Estimates for ideal, clean interfaces

Within ML-estimated r2SCAN+rVV10, P-6m2 WC(10-10) deposited on I4/mcm TiSb2(110) is found to have a work of separation of 2.9 J/m².
Within ML-estimated r2SCAN+rVV10, Pnma Ni2Si(100) deposited on P63/m PrBr3(10-11) (remark: this method failed a lab check: work of separation) is found to have a work of separation of 0.74 J/m².
Within ML-estimated r2SCAN+rVV10, C2/m Ni3Sn4(001) deposited on P21/c ZrO2(111) (remark: this method failed a lab check: work of separation) is found to have a work of separation of 0.77 J/m².
Within ML-estimated r2SCAN+rVV10, P4/mmm BaNb4O6(001) on Fm-3m Ni(111) is found to have a work of separation of 1.91 J/m².